Machine-learning estimates, not calculations

crystal & symmetry & system & theory & migration barrier [eV] \\
\hline
tetragonal zirconium(IV) oxide & - & diffusion of the Fe$_{Zr}$-Vac$_{Zr}$ complex, q=0 & estimated DFT-r2SCAN & 3.32 \\
SiC & P63mc & Cd migration by the vacancy mechanism, 4H, on C's site, paired with a vacancy of C, charge -4 & ML-predicted DFT-r2SCAN & 4.26 \\
zinc-blende ZnS & - & diffusion of the Mo$_{Zn}$-Vac$_{Zn}$ complex, q=-3 & ML-predicted DFT-r2SCAN & 1.53 \\